ML estimates for known or invented materials.

1. La₃Ru₂Ga₉ [Immm, #71]: ML-DFT (r2SCAN) E-modulus 141 GPa
2. Sc₃AsSe₃ [P6₃/m, #176]: ML-DFT (r2SCAN) E-modulus 79 GPa
3. La3Hg2Se2I3Cl6 [P21]: ML-DFT (r2SCAN) E-modulus 25 GPa
4. Ra5Au2O8 [I4/mmm]: ML-r2SCAN+rVV10 E-modulus 84 GPa